Zr0.98Hf0.02C0.982 shows an ML-estimated modulus of elasticity of around 370 GPa.
Nd4Ni8H6C3O23 has an ML-estimated transverse sound velocity that is 2.97 km·s⁻¹.
Near room temperature, the ML-estimated heat conductivity of BaCr3Br2Cl9 is 0.0068 W/(cm K).
This thesis concerns MoSe1.5S0.5, which has an ML-estimated melting point T_m of 1900 K.
material=C0.8N0.2 (P63/mmc), property=ML-estimated minimum direct gap, value=3.78 electron-volts
The ML-estimated volume per atom of CaGeN2 [Pna21] is 13.3 Å³.
We note that Li2Mn3O7 has an ML-estimated band gap of 1.37 electron volts.
AuO4 is associated with an ML-estimated Poisson's ratio of 0.25.
Chapter 3 focuses on In0.8Ga0.2As0.7P0.3, with an ML-estimated band gap of 1.0 electron-volts.
For the model, GeH6CNCl3 gets an ML-estimated photoemission threshold of 6.99 electron volts.
CrCo3 sample notes — ML-estimated formation enthalpy should be -0.03 eV/atom.
For AsCu0.94H4Mg0.06O5.5 (P-1): ML-estimated formation enthalpy ≈ -1.13 eV/at.